# Learned estimates of DFT results for known or invented materials (not simulated directly)

Calculations on V2SiO4 (space group Pnma) with ML-r2SCAN+U yield a Pugh's ratio B/G of 2.1.